Surrogate-model predictions

Task: estimate the ML-estimated r2SCAN+rVV10 result for cubic Co₂MnSi(111) on an orthorhombic YGe₃(010) substrate.
Answer: work of separation 3.9 J/m^2

Q: What does ML-estimated r2SCAN+rVV10 give for cubic VIr₃(100) on a tetragonal Ti₅Se₄(110) substrate?
A: The work of separation is 2.8 J/m^2.

Q: What does ML-estimated r2SCAN+rVV10 give for cubic YNi₂(111) on a cubic Pd₁₃Te₃(111) substrate?
A: The work of separation is 4.2 J/m^2.

Q: What does ML-estimated r2SCAN+rVV10 give for hexagonal Cr₂AlC(101̄0) on a hexagonal TaB₂(101̄1) substrate?
A: The work of separation is 2 J/m^2.

Task: estimate the ML-estimated r2SCAN+rVV10 result for tetragonal Nb₄N₅(001) on a tetragonal AuBr(001) substrate (remark: this method failed a lab check: work of separation).
Answer: work of separation 0.7 J/m^2

Q: What does ML-estimated r2SCAN+rVV10 give for hexagonal Hf₅Ge₃(101̄0) on a tetragonal ZnGeP₂(110) substrate (remark: this method failed a lab check: work of separation)?
A: The work of separation is 3 J/m^2.

Task: estimate the ML-estimated r2SCAN+rVV10 result for the Ce(111)/NaF(001) (rock salt structure) interface (remark: this method failed a lab check: a work of adhesion's change between two substrates).
Answer: work of separation 0.5 J/m^2

Task: estimate the ML-estimated r2SCAN+rVV10 result for the Tl(0001)/Sn-terminated CaSnO₃(010) (orthorhombic perovskite structure) interface (remark: this method failed a lab check: a work of adhesion's change between two substrates).
Answer: work of separation 0.9 J/m^2